compound & symmetry & theory & bulk modulus [GPa] \\
\hline
HgSnAs2 & I-42d & ML-r2SCAN+rVV10 & 59 \\
La5Sc4Al4 & C2/m & ML-r²SCAN & 45 \\
As4S3O3 & Cm, No. 8 & ML-r2SCAN+rVV10 & 17 \\
LaPtO3 & C2/m, No. 12 & ML-r²SCAN & 154 \\
Sr2ZrMoO6 & P-6c2, No. 188 & ML-r2SCAN+U & 158 \\
ScCu4Au & F-43m, No. 216 & ML-r²SCAN & 146 \\
gallium tribromide (GaBr3) & C2/m, No. 12 & ML-r2SCAN+rVV10 & 10 \\
CaSnGe & P3m1 & ML-r²SCAN & 44 \\
CsYMgSe3 & Pc, No. 7 & ML-r2SCAN+rVV10 & 30 \\
AgPb2TeS3 & R-3m, No. 166 & ML-r2SCAN+rVV10 & 49 \\
CaCuSb4O12 & C2/c, No. 15 & ML-r²SCAN & 131 \\
LiMg2Sc2Zn3Ga4 & P1, No. 1 & ML-r²SCAN & 70 \\
Y2Mn3Ga & R-3m, No. 166 & ML-r²SCAN & 65 \\
Mg6In2RuRh3 & P4/mmm & ML-r²SCAN & 93 \\
TiNbN & P4/nmm, No. 129 & ML-r²SCAN & 227 \\
Ti8O21 & P-1 & ML-r2SCAN+U & 99 \\
AuCrTe2 & R3m & ML-r²SCAN & 60 \\
Sr2Zn3In & Cm & ML-r²SCAN & 38 \\
LiY(SeO3)Cl2 & C2/m & ML-r²SCAN & 31 \\
Co2PtS4 & Imma, No. 74 & ML-r²SCAN & 106 \\
LaNi2GeAs & R-3m, No. 166 & ML-r²SCAN & 117 \\
Sr3Er8PbSe16 & Pm-3n & ML-r²SCAN & 58 \\
TaAu6Al & P4/mmm & ML-r²SCAN & 161 \\
C8H9FN6O & P-1, No. 2 & ML-r2SCAN+rVV10 & 17 \\